Machine-learning estimates, not calculations

- rhombohedral Bi2Te2Se(0001)/tetragonal AgGaTe2(101): ML-predicted r²SCAN+rVV10 work per unit area to separate the interface into two free surfaces 0.23 J/m^2
- hexagonal InGaO3(10-12)/cubic PbTe(100): ML-predicted r²SCAN+rVV10 work per unit area to separate the interface into two free surfaces 0.67 J/m^2
- orthorhombic Ag3Sn(100)/rhombohedral B6P(0001): ML-predicted r²SCAN+rVV10 (remark: this method failed a lab check: work of separation) work per unit area to separate the interface into two free surfaces 2.47 J/m^2
- orthorhombic Ir3Si4(100)/tetragonal TiAl(110): ML-predicted r²SCAN+rVV10 work per unit area to separate the interface into two free surfaces 3.52 J/m^2